| Compound | Symmetry | Functional | Longitudinal sound speed [km/s] |
|---|---|---|---|
| C$_{16}$H$_{16}$I$_2$O$_4$Zn | No. 13 | ML-r2SCAN+rVV10 | 2.81 |
| Sc$_9$Fe$_4$Ni$_5$GeS$_8$ | No. 71 | ML-r²SCAN | 6.36 |
| BaCa$_{11}$C$_{24}$ | No. 1 | ML-r²SCAN | 6.66 |
| Hf3Ta3Mn2Zn26Co3 | P4/mbm | ML-r²SCAN | 4.71 |
| rubidium tetrafluorobromate (RbBrF$_4$) | No. 71 | ML-r²SCAN | 2.98 |
| Ga$_2$GeS | No. 122 | ML-r²SCAN | 5.03 |
| IrFePdIn | No. 216 | ML-r²SCAN | 4.29 |
| GeIn$_4$S$_7$ | No. 164 | ML-r2SCAN+rVV10 | 4.00 |
| Mg$_2$MnSiO$_4$ | No. 31 | ML-r²SCAN | 7.38 |
| V$_3$CS$_2$ | No. 166 | ML-r²SCAN | 7.65 |
| Ca$_2$RhPt$_3$Sn$_4$ | No. 115 | ML-r²SCAN | 3.73 |
| YNiC2 | Amm2 | ML-r²SCAN | 7.19 |
| Cr2Mg2O7 | C2/m | ML-r2SCAN+U | 7.28 |
| La25ScIn6Pd2Rh3O2 | P-3m1 | ML-r²SCAN | 3.34 |
| W$_3$Se$_4$ | No. 187 | ML-r²SCAN | 3.42 |
| GdMgO$_2$F | No. 11 | ML-r²SCAN | 5.44 |
| Li$_2$Zr$_2$CuInH$_2$ | No. 115 | ML-r²SCAN | 5.28 |
| Y$_4$AgTe$_3$ | No. 65 | ML-r2SCAN+rVV10 | 4.01 |
| Er$_5$Zr$_2$Ta$_3$Zn$_{30}$ | No. 212 | ML-r²SCAN | 4.56 |
| Rh$_3$Pt$_4$Al$_2$ | No. 12 | ML-r²SCAN | 4.94 |
| Sr$_3$CoSbO$_7$ | No. 107 | ML-r2SCAN+U | 6.15 |
| Ba$_3$TaP$_3$O | No. 62 | ML-r2SCAN+rVV10 | 3.71 |
| AgAuNb2S4 | P63mc | ML-r²SCAN | 4.86 |
| Ba$_4$OF$_6$ | No. 137 | ML-r²SCAN | 4.23 |
| Sr6RhZn2 | P21/c | ML-r²SCAN | 2.93 |
| Mn$_2$CrNbO$_6$ | No. 146 | ML-r2SCAN+U | 7.45 |
| cubic antiperovskite Li$_3$OI | - | ML-r²SCAN | 4.91 |
| TmZrCu2Mo4O16 | C2/c | ML-r²SCAN | 5.28 |
| AlGeTe$_3$ | No. 162 | ML-r2SCAN+rVV10 | 3.07 |
| Zn$_2$CoIr$_2$RhAl$_2$ | No. 115 | ML-r²SCAN | 5.45 |
| Ca3GeO5 | P4/ncc | ML-r²SCAN | 6.36 |
| GeAgZn$_2$ | No. 123 | ML-r²SCAN | 3.72 |